| Formula | Space group | Method | Remark | top zone-centre optical mode [cm-1] |
|---|---|---|---|---|
| BaY7FeOsCl18 | I-4m2 | ML-r2SCAN+rVV10 | without LO-TO splitting | 320 |